Estimates, from a fitted model

For each compound: ML-estimated band gap E_g [eV]; ML-estimated Debye temperature [K]; ML-estimated rigidity modulus [GPa]; ML-estimated volume per atom [Å³ per atom]
Ga1 Mg2 Te5 Y1 is 1.2 200 18 30
As2 O15 Se3 Sr2 is 4.6 360 31 13.9
Mn₀.₀₈TePb₀.₉₂ is 0.40 170 23 33
Hg3AsSe4Br0.98I0.02 is 2.1 140 13 27
Ag1 F2 Nb1 S6 is 1.7 210 12 20
Cs₀.₂K₀.₈LaGeS₄ is 3.4 220 14 27
Cs₀.₈₄Tl₀.₁₆SnI₃ is 1.5 110 7.1 45
Li6Eu3Zn6Sb8 is 0.59 220 23 23
In₀.₁₅Al₀.₈₅N is 4.6 770 110 11.1
Hf0.15Ti0.85Se2 is 0.08 230 24 22
C2/m Ba6SeS5 is 3.5 230 26 33
Cs1 Ho2 Li1 Se4 is 2.8 220 25 28
Eu2 Ge2 O1 Se6 Zn1 is 2.0 210 20 25
Ge₀.₆Sn₀.₄O₂ is 4.1 610 110 10.6
In5 Se8 Tl1 (C2/m) is 1.6 170 16 27
Li6GeO4(SeO4) is 5.0 550 42 9.9
Cu2TeS3 is 1.3 260 23 19.8
Rb₂C₁.₉N₀.₁O₄ is 4.1 230 10 16.8
GaAs₀.₄₇Sb₀.₅₃ is 0.79 300 39 25
Br3 F1 H4 O6 is 3.6 220 10 13.1
Ag₈GeSe₀.₂₅S₅.₇₅ is 1.2 170 14 20
Cl3 Eu1 Li1 is 3.5 240 16 23
LuBr₃ (lutetium bromide) (Pnma) is 5.3 140 9 33
LiSb₃Pb₀.₉Mn₀.₁S₆ is 1.3 210 16 24